crystal & functional & remark & effective work function [eV] \\
\hline
film of crystalline Nb₃Ni on amorphous HfO₂ & ML-DFT-r2SCAN & a learned potential made the glass; this method failed a lab check & 3.85 \\
film of crystalline V₃WC₄ on amorphous Al₂O₃, with 7 interfacial O atoms per nm² & ML-DFT-r2SCAN & a learned potential made the glass; this method failed a lab check & 4.83 \\
film of crystalline W₃Al on amorphous HfO₂, with 2 interfacial O atoms per nm² & ML-DFT-r2SCAN & a learned potential made the glass; this method failed a lab check & 4.03 \\
Sb3Ti on amorphous HfO2 & ML-DFT-r2SCAN & a learned potential made the glass; this method failed a lab check & 4.30 \\
film of Mo₃Be on amorphous HfO₂ & ML-DFT-r2SCAN & a learned potential made the glass; this method failed a lab check & 3.84 \\
crystalline Mo3Sc on amorphous Al2O3 with 2 O/nm² between them & ML-DFT-r2SCAN & a learned potential made the glass; this method failed a lab check & 3.84 \\
film of crystalline PtHf on amorphous HfO₂, with 4.5 interfacial O atoms per nm² & ML-DFT-r2SCAN & a learned potential made the glass; this method failed a lab check & 3.86 \\
largely disordered LaW on amorphous HfO2 & ML-DFT-r2SCAN & a learned potential made the glass; this method failed a lab check & 3.33 \\
film of Tl₃Y on amorphous ZrO₂ & ML-DFT-r2SCAN & a learned potential made the glass; this method failed a lab check & 3.60 \\
film of crystalline WZr on amorphous Al₂O₃ & ML-DFT-r2SCAN & a learned potential made the glass; this method failed a lab check & 3.77 \\
film of Ru₃Bi on amorphous ZrO₂ & ML-DFT-r2SCAN & a learned potential made the glass; this method failed a lab check & 4.35 \\
RuMo on amorphous HfO2 & ML-DFT-r2SCAN & a learned potential made the glass; this method failed a lab check & 4.04 \\
film of Ga₃Mg on amorphous ZrO₂ & ML-DFT-r2SCAN & a learned potential made the glass; this method failed a lab check & 3.67 \\
film of InLu on amorphous HfSiO₄ & ML-DFT-r2SCAN & a learned potential made the glass; this method failed a lab check & 3.72 \\
film of WSi on amorphous ZrO₂, with 7 interfacial O atoms per nm² & ML-DFT-r2SCAN & a learned potential made the glass; this method failed a lab check & 4.20 \\
film of MgAl on amorphous Al₂O₃, with 4.5 interfacial O atoms per nm² & ML-DFT-r2SCAN & a learned potential made the glass; this method failed a lab check & 3.31 \\
film of Ca₃Co on amorphous SiO₂ & ML-DFT-r2SCAN & a learned potential made the glass; this method failed a lab check & 2.96 \\
film of GaLa on amorphous HfO₂, with 2 interfacial O atoms per nm² & ML-DFT-r2SCAN & a learned potential made the glass; this method failed a lab check & 3.35 \\
film of MoBa on amorphous ZrO₂ & ML-DFT-r2SCAN & a learned potential made the glass; this method failed a lab check & 3.57 \\
film of largely disordered YZr on amorphous Al₂O₃, with 4.5 interfacial O atoms per nm² & ML-DFT-r2SCAN & a learned potential made the glass; this method failed a lab check & 3.25 \\
film of Os₃Nb on amorphous HfO₂, with 4.5 interfacial O atoms per nm² & ML-DFT-r2SCAN & a learned potential made the glass; this method failed a lab check & 4.57 \\
Y3Ir on amorphous ZrO2 & ML-DFT-r2SCAN & a learned potential made the glass; this method failed a lab check & 3.56 \\
film of Mo₃Au on amorphous SiO₂ & ML-DFT-r2SCAN & a learned potential made the glass; this method failed a lab check & 4.26 \\
film of crystalline Zr₃ScN₄ on amorphous Al₂O₃, with 4.5 interfacial O atoms per nm² & ML-DFT-r2SCAN & a learned potential made the glass; this method failed a lab check & 4.51 \\
film of largely disordered NiPd on amorphous ZrO₂, with 2 interfacial O atoms per nm² & ML-DFT-r2SCAN & a learned potential made the glass; this method failed a lab check & 5.00 \\
film of W₃Ru on amorphous ZrO₂ & ML-DFT-r2SCAN & a learned potential made the glass; this method failed a lab check & 4.14 \\
film of Co₃Bi on amorphous SiO₂ & ML-DFT-r2SCAN & a learned potential made the glass; this method failed a lab check & 4.10 \\
crystalline Pd3TaN4 on amorphous Al2O3 with 4.5 O/nm² between them & ML-DFT-r2SCAN & a learned potential made the glass; this method failed a lab check & 5.30 \\
film of crystalline TaN on amorphous ZrO₂ & ML-DFT-r2SCAN & a learned potential made the glass; this method failed a lab check & 4.34 \\
film of PdTi on amorphous Al₂O₃ & ML-DFT-r2SCAN & a learned potential made the glass; this method failed a lab check & 4.01 \\
film of RuPd on amorphous HfO₂ & ML-DFT-r2SCAN & a learned potential made the glass; this method failed a lab check & 4.63 \\
film of crystalline AlMo on amorphous SiO₂ & ML-DFT-r2SCAN & a learned potential made the glass; this method failed a lab check & 4.03 \\